tetragonal YPO4 (I41/amd); ML-r2SCAN+U; stiffness matrix element C33 376 GPa
Zr2Co3Si (Pm); ML-r2SCAN meta-GGA; stiffness matrix element C33 269 GPa
orthorhombic La2Y3Mg2 (Cmmm); ML-r2SCAN meta-GGA; stiffness matrix element C33 55 GPa
tetragonal BeZn2P2 (I-42d); ML-r2SCAN+rVV10; stiffness matrix element C33 140 GPa
tetragonal YMoRh6 (P4/mmm); ML-r2SCAN meta-GGA; stiffness matrix element C33 339 GPa
tetragonal InAgCr2O8 (I-4); ML-r2SCAN meta-GGA; stiffness matrix element C33 123 GPa
triclinic Ga5SbP (P1); ML-r2SCAN meta-GGA; stiffness matrix element C33 105 GPa
monoclinic Y2LaWAs4 (P2/m); ML-r2SCAN meta-GGA; stiffness matrix element C33 147 GPa
trigonal Al3CrSe6 (P321); ML-r2SCAN+U and HSE06; stiffness matrix element C33 77 GPa
monoclinic Y2HfAlAs2P2 (Cm); ML-r2SCAN meta-GGA; stiffness matrix element C33 164 GPa
triclinic RaGa2SiS6 (P1); ML-r2SCAN meta-GGA; stiffness matrix element C33 64 GPa
orthorhombic Mn2NiGe3 (Pmmm); ML-r2SCAN meta-GGA; stiffness matrix element C33 210 GPa
tetragonal Sr3Ta2N5F2 (I4/mmm); ML-r2SCAN meta-GGA; stiffness matrix element C33 180 GPa
CaBe3 (P63/mmc); ML-r2SCAN meta-GGA; stiffness matrix element C33 124 GPa
tetragonal ordered Hf0.6Zr0.4CoGe2 (P4/nmm); ML-r2SCAN meta-GGA; stiffness matrix element C33 246 GPa
tetragonal Ca3SrON2 (P4/mmm); ML-r2SCAN meta-GGA; stiffness matrix element C33 180 GPa
monoclinic POF (Cc); ML-r2SCAN+rVV10 and r2SCAN; stiffness matrix element C33 22 GPa
rhombohedral Fe3Ti(AsO4)6 (R3); ML-r2SCAN+U; stiffness matrix element C33 72 GPa
orthorhombic LiAl2AsSe2 (Cmc21); ML-r2SCAN meta-GGA; stiffness matrix element C33 89 GPa
trigonal ZnCd2Se3 (P3); ML-r2SCAN meta-GGA; stiffness matrix element C33 92 GPa
monoclinic ordered Ba0.3Sr0.2Ca0.5Sb (C2/m); ML-r2SCAN+rVV10; stiffness matrix element C33 68 GPa
monoclinic Ca(ClCN)2 (C2/c); ML-r2SCAN meta-GGA; stiffness matrix element C33 51 GPa
triclinic Y16TaMo15O48 (P-1); ML-r2SCAN+U; stiffness matrix element C33 267 GPa
rhombohedral Cu3AgCr8Se16 (R3m); ML-r2SCAN meta-GGA; stiffness matrix element C33 117 GPa